Neural-network predictions for real and hypothetical materials

formula; functional; remark; result
melt-quenched amorphous As31Ge12Se6Te51; ML-HSE06; a learned potential made the glass; estimated gap without tail states 1.4 eV
melt-quenched amorphous TiSiSrOxNy (Ti:Si:Sr = 60:31:9, O:N = 88:12); ML-HSE06; a learned potential made the glass; estimated gap with tail states 3.5 eV
melt-quenched amorphous Te0.39Ta0.36Mg0.15Ti0.1O2.03; ML-HSE06; a learned potential made the glass; estimated gap with tail states 3.9 eV
melt-quenched amorphous Ga0.4Ta0.33Y0.27O1.83; ML-r2SCAN; a learned potential made the glass; estimated gap with tail states 3.9 eV
amorphous Si63La31Ti6 oxynitride with 20% N; ML-r2SCAN; a learned potential made the glass; estimated gap with tail states 2.8 eV
melt-quenched amorphous Ge0.53Y0.31Sc0.16O1.765; ML-HSE06; a learned potential made the glass; estimated gap with tail states 4.9 eV
melt-quenched amorphous As8Ge21S44Si5Te22; ML-HSE06; a learned potential made the glass; estimated gap without tail states 2.1 eV
amorphous Ti34As27S39; ML-r²SCAN+D3; a learned potential made the glass; estimated gap without tail states 1.8 eV
melt-quenched amorphous Al0.51Sc0.38Si0.11O1.555; ML-r2SCAN; a learned potential made the glass; estimated gap with tail states 4.2 eV
melt-quenched amorphous TaSiOxNy (Ta:Si = 55:45, O:N = 61:39); ML-r2SCAN; a learned potential made the glass; estimated gap with tail states 2.4 eV
amorphous Si26As11S63; ML-r²SCAN+D3; a learned potential made the glass; estimated gap without tail states 2.8 eV
melt-quenched amorphous SiTaOxNy (Si:Ta = 53:47, O:N = 91:9); ML-HSE06; a learned potential made the glass; estimated gap with tail states 4.1 eV